Approximate values: calculated results with some random noise added.

The table lists the approximate HSE06 hybrid DFT Eb (EF at the CBM, > 0 is attractive) for the Mg_Al-Si_Al complex in theta-Al2O3 as about 0.29 eV.
Approximate r2SCAN meta-GGA solute-vacancy binding energy (positive = attractive) for the Mo–vacancy pair moving on the W sublattice in bcc W: about 0.0 eV.
[approximate r2SCAN (Ansatz, unrelaxed)] The impurity segregation energy from the bulk for the Ga-on-Si defect in atomic layer 3 (site 1, next to 4 Si atoms) of the Si/amorphous Co0.50Si0.50 junction, sample 3 is -0.30 eV.
Approximate r2SCAN+rVV10 with HSE06 band edges | 1L-lanthanum oxychloride/1L-mercuric iodide | conduction band offset ΔEc (positive if lower in the bottom layer) | 1.29 eV
